formula; symmetry; system; theory; remark; result
LuAl7N8; Cm; Lu vacancy, in the growth that favours it most; ML-r²SCAN with HSE06 band edges; further charges may be stable; ΔE_f(q = -1) with the Fermi energy at the VBM 7.66 eV
CaCs2I3Br; Immm, No. 71; -; ML-r²SCAN+rVV10; -; atomisation energy per atom including spin-orbit effects 3.15 eV per atom